Approximate values: calculated results with some random noise added.

Turning to GaAs0.375Sb0.625/AlAs0.6875Sb0.3125 on InP(001), the approximate HSE06+SOC CBO (AlAs0.6875Sb0.3125 relative to GaAs0.375Sb0.625) amounts to 0.15 eV.
In the case of Ta on Hf's site next to a vacancy of Zr in HfZrO4 (Pc, an ordered alloy) (remark: Ta_Hf–v_Zr(+1) can rearrange into a lower defect; the host may rearrange around Ta_Hf–v_Zr(+1); Ta_Hf–v_Zr can rearrange into a lower defect; v_Zr(0) can rearrange into a lower defect; the host may rearrange around v_Zr(0); v_Zr can rearrange into a lower defect), the pair binding energy (positive = bound) for Ta_Hf^{+} + V_Zr^{0} ⇌ (Ta_Hf–V_Zr)^{+} from approximate PBE0 is 0.2 eV.
The approximate r²SCAN+rVV10 data give the interface separation energy for Ba3MgNb2O9 (01-11) grown on tetragonal GeO2 (100) as about 0.93 J m-2.
[approximate HSE06] The 3D migration barrier for Zr interstitial migration in GaAs (gallium(III) arsenide) (F-43m, zinc-blende, q=+1, unpaired electrons: 3) (remark: If the spin changes on the way, to 1 unpaired electrons, the barrier in r2SCAN could be as low as 1.26 eV) is about 1.94 eV.
Evaluating the CBO (ZrO2 relative to BaAl2Te4) for P21/c ZrO2(110) on P4/nbm BaAl2Te4(100) with approximate r²SCAN+rVV10 with HSE06 band edges gives about 2.46 eV.
In the case of a substitutional gallium impurity at the amorphous-Ti0.33Si0.67-on-Si contact (sample 4, atomic plane 1, Si site 3, first shell of 1 Ti and 3 Si), the ΔSBH for electrons from approximate HSE06+SOC is about 0.13 eV.
For B on Si's site next to a vacancy of Si in 4H-SiC (P63mc) (remark: B_Si–v_Si can rearrange into a lower defect; v_Si can rearrange into a lower defect), approximate r2SCAN gives the pair binding energy (positive = bound) for B_Si^{-} + V_Si^{0} ⇌ (B_Si–V_Si)^{-} as -0.09 eV.
If you need the lowest energy found relative to the nearest-neighbour configuration for defects 4.65 Å apart in charge state 0 for Sr substituting for La complexed with F substituting for O in rhombohedral lanthanum aluminum oxide (R-3c), approximate r2SCAN gives -0.03 eV.
Applied to a C interstitial complexed with a Si substitutional in C (carbon) (Fd-3m), approximate r2SCAN gives the pair binding energy (positive = bound) for Si_C^{0} + C_i^{2-} ⇌ (Si_C–C_i)^{2-} as 3.08 eV.
Our approximate r2SCAN estimate of the 3D migration barrier for Br interstitial migration in Al2O3 (aluminium oxide) (R-3c, corundum, q=+1) is 2.2 eV.
Next is 1L-ZrNCl/1L-In2Se3-oct, where approximate r²SCAN+rVV10 with HSE06 band edges puts the CBO (ZrNCl relative to In2Se3-oct) at about 1.09 eV.
For reference, the approximate r²SCAN+rVV10 unrelaxed work of adhesion for the Ti (10-11)–GaSe monolayer interface (remark: the sheet didn't stay whole) is about 4.73 J m-2.
System: a Si substitutional complexed with a P substitutional in diamond-cubic germanium; functional: approximate HSE06; pair binding energy (positive = bound) for Fermi energy at mid-gap: -0.23 eV.
The approximate r2SCAN result for the partition energy in Si0.5Ge0.5 relative to Si of the O interstitial at the interface between Si0.5Ge0.5 and the Si(001) substrate (1.69×10¹⁴ per cm²) (remark: the alloy is an ordered stand-in) is about -0.2 eV.
